## LaF3 (#62)
ML-r2SCAN results
high-frequency dielectric constant: 2.7

## Lu9V6C14 (C2/m)
ML-r2SCAN results
orientation-averaged linear expansion coefficient α(300 K): 6 10⁻⁶/K